Estimates for ideal, clean interfaces

- film of K(111) on WC(11-20): surrogate r²SCAN+rVV10 ideal work of separation 1.29 J/m2